Surrogate-model predictions

crystal; space group; system; method; result
diamond cubic Si; Fd-3m; Se at a Si site paired with a H interstitial; ML-HSE06; stabilization energy of the pair in Se_Si(0) + H_i(+1) → Se_Si–H_i(+1) 1.77 eV
monoclinic HfO2; -; Nb on Hf's site next to W on Hf's site; ML-predicted HSE06; energy released by the reaction Nb_Hf(+1) + W_Hf(+2) → Nb_Hf–W_Hf(+3) -0.23 eV
α-Al2O3; R-3c; extra, interstitial oxygen atom beside fluorine in place of one oxygen atom; surrogate HSE06; binding energy (positive if they attract) (F_O(+1) + O_i(-2) → F_O–O_i(-1)) 2.13 eV
alpha-quartz SiO2; -; C at a site normally held by O immediately neighbouring Ba substituting for Si; ML-predicted HSE06; energy gain upon Ba_Si(+1) + C_O(+2) → Ba_Si–C_O(+3) 6.32 eV